Estimates, from a fitted model

For each compound: ML-estimated highest Γ-point phonon frequency [cm⁻¹]; ML-estimated bulk modulus [GPa]; ML-estimated Debye θ [kelvin]; ML-estimated volume per atom [Å³]
Ti0.98Mn0.145Cr0.02Se2 300 45.5 243 21
LaC6N9 2400 35.7 330 14.4
BAuS0.3O0.7F4 1300 17.4 161 14.1
Si3Zr5C 530 147 459 17.1
GeIN 920 31.0 216 25
InAuTe 150 45.6 150 26
SrH4Ni2Cl2O4 2500 44.2 361 12.2
Br6Cl6Cs2Pb3Se 280 14.7 117 33